{"formula": "Ta4SnC2P", "sg": "P42/mmc", "xc": "ML-r2SCAN+rVV10", "remark": "without LO-TO splitting", "maximum zone-center phonon frequency (no LO-TO splitting) [cm^-1]": 681}